# A fitted model's guesses (not first-principles results)

compound  symmetry  functional  total infrared intensity [km/mol]
Ca₄SnTe₅  I4  ML-r2SCAN+rVV10 and r2SCAN  3130